1. Pd<sub>5</sub>SbSe [#123]: ML-DFT (r2SCAN) Debye temperature 206 K
2. ordered I<sub>0.5</sub>Br<sub>0.5</sub>O [#63]: ML-r²SCAN+rVV10 Debye temperature 211 K
3. ScLaSe<sub>2</sub> [#160]: ML-r²SCAN+rVV10 Debye temperature 313 K
4. Ga<sub>6</sub>PdMn [#12]: ML-DFT (r2SCAN) Debye temperature 304 K
5. Th<sub>5</sub>Mn<sub>2</sub>Ni<sub>2</sub>N<sub>9</sub> [#139]: ML-r²SCAN+rVV10 Debye temperature 446 K
6. CaLaMn2Sb2 [P-3m1]: ML-r²SCAN+rVV10 Debye temperature 272 K
7. Al<sub>7</sub>Au<sub>3</sub>La [#167]: ML-DFT (r2SCAN) Debye temperature 381 K
8. Pt<sub>4</sub>MgCe [#216]: ML-DFT (r2SCAN) Debye temperature 267 K